A fitted model's guesses for materials that may not exist (not first-principles results):

With ML-HSE, we obtain for CaScO(AsO4) (C2/c) an estimated bandgap of 4.9 eV.
Calculations on CsLa3ClO12 (I-42m, tetragonal) with ML-DD-RSH-CAM yield an estimated bandgap of 3.9 eV.